Predictions of a model fitted to DFT for real and hypothetical materials (not calculations)

Crystal; Symmetry; System; Theory; Remark; Result
C6H13FO5; #4; -; ML-r2SCAN+rVV10; -; hole effective mass 11.3 mₑ
B1 Ir1 Ru2 Y1; #123; (102) surface plane; ML-DFT (r2SCAN); -; WF 4.20 eV
PbHgTi2O6; R3; (11-20) surface; ML-r2SCAN+rVV10; -; ionization potential (IP) 6.24 eV
Cs1 O4 Tc1; #88; -; ML-r2SCAN, quasi-harmonic to first order; -; αV/3 at room temperature (r2SCAN) 23.4 ppm/K
Ag1 Pt4 Sn11; #123; -; ML-DFT-PBEsol; -; K0 93 GPa
Al1 Ba2 Mg3 Pt4; #115; -; ML-DFT (r2SCAN); -; predicted bandgap energy 0.00 eV
MgPdCuAu; Pmmm; -; ML-DFT (r2SCAN); -; G 55 GPa
N4 W1 Zr2; #4; -; ML-DFT (r2SCAN); -; G 142 GPa
MgS2O5; C2/c; -; ML-r2SCAN+rVV10; without LO-TO splitting; maximum zone-center phonon frequency (no LO-TO splitting) 1150 cm⁻¹
F2 H1 K1 Mg1; #10; -; ML-r2SCAN+rVV10; -; predicted bandgap energy 5.57 eV
amorphous SiO2/HfO2 interface modified by an oxide layer of 75 at.% Pb and 25 at.% Ge on a cation basis; -; -; ML-DFT (r2SCAN); "a learned potential made the glass; this method failed a lab check; the HfO2 is largely crystalline"; threshold voltage shift ΔVth -0.790 V
Br1 Rb1; #225; -; ML-r2SCAN+rVV10; -; K0 15.1 GPa
Hf5AgBi3; P63/mcm; (10-10) surface; ML-DFT (r2SCAN); -; WF 4.06 eV
a-Te0.45Ge0.34Sb0.21; -; -; an ML model of a learned potential; -; density (d) 5.66 g/cc
a-Te0.45Ge0.31Sb0.24; -; -; ML-r2SCAN+D3; a learned potential made the glass; energy of formation 0.06 eV atom⁻¹
Na2AlGaS4; I-4; -; ML-DFT (r2SCAN); -; static dielectric constant κ 7.6